In0.3125Ga0.6875P/AlAs0.3125P0.6875 heterojunction grown on GaP(001)
functional: ML-HSE06 + SOC
remark: this method failed a lab check
Ec(AlAs0.3125P0.6875) - Ec(In0.3125Ga0.6875P): -0.49 eV

Cd0.5Mg0.5S0.4375Se0.5625/Hg0.625Cd0.375S heterojunction grown on CdS(001)
functional: ML-HSE06 + SOC
remark: this method failed a lab check
Ec(Hg0.625Cd0.375S) - Ec(Cd0.5Mg0.5S0.4375Se0.5625): -1.22 eV

In0.4375Ga0.5625As0.5625P0.4375/AlAs0.8125P0.1875 heterojunction grown on InP(001)
functional: ML-HSE06 + SOC
remark: this method failed a lab check
Ec(AlAs0.8125P0.1875) - Ec(In0.4375Ga0.5625As0.5625P0.4375): 0.29 eV

AlN/Cd0.0625Zn0.9375O heterojunction grown on GaN(0001)
functional: ML-HSE06 + SOC
remark: this method failed a lab check
Ec(Cd0.0625Zn0.9375O) - Ec(AlN): -1.58 eV

Si0.25Ge0.75/Si0.4375Ge0.5625 heterojunction grown on GaAs(001)
functional: ML-HSE06 + SOC
remark: this method failed a lab check
Ec(Si0.4375Ge0.5625) - Ec(Si0.25Ge0.75): -0.18 eV

InP0.8125Sb0.1875/In0.25Al0.75As heterojunction grown on InP(001)
functional: ML-HSE06 + SOC
remark: this method failed a lab check
Ec(In0.25Al0.75As) - Ec(InP0.8125Sb0.1875): 0.61 eV

ZnSe/Al0.1875Ga0.8125As0.3125P0.6875 on GaAs(001)
functional: ML-HSE06 + SOC
remark: this method failed a lab check
Ec(Al0.1875Ga0.8125As0.3125P0.6875) - Ec(ZnSe): 0.10 eV

In0.75Ga0.25As/Hg0.25Cd0.75S0.375Se0.625 heterojunction grown on GaAs(110)
functional: ML-HSE06 + SOC
remark: this method failed a lab check
Ec(Hg0.25Cd0.75S0.375Se0.625) - Ec(In0.75Ga0.25As): -0.27 eV